Estimates, from a fitted model

# ML-estimated band gap [electronvolts]
Ca2SnSe2S2 = 2.00
CuGa0.2In0.8Se2 = 1.10
Mg0.59Mn0.41GeO2 = 2.59
Cs1.99K0.01AgBiBr6 = 2.14
Li2MnGe2Se6 = 1.94
GdAs3Se6 = 1.05
Nd2Ti0.8Hf1.2O5S2 = 2.03
Rb3Ni2O4 (Cmcm) = 0.99
SnBeAs2 = 1.20
Mn2AsF = 1.89
Al0.1Ga0.9Se = 2.16
DyAgS2 = 2.45
Cs2ZnTe6Ge2 = 1.00
SiHg2Se4 = 1.61
Al0.81In0.19P = 2.41
MnHoAsO = 0.97
Ba2Fe(CuO2)4 = 0.82
Ag2SbGaS4 (I4/mcm) = 2.05
Ba2Si3Se2O6 = 4.15
Ce0.5Nd0.5O1.9 = 3.23
SrCuSbSe3 = 1.43
BaMg2AlN3 = 2.96
ordered Rb0.5Li0.5I = 5.45
BaNa0.5Ta1.5SnS4 = 1.06
RbCr6FeNi3O14 = 2.17
Ag3PSe3 = 1.99
P5IO7 = 4.16
CsSb2 = 0.67
LiNdSiS4 = 3.46
BN0.8P0.2 = 3.87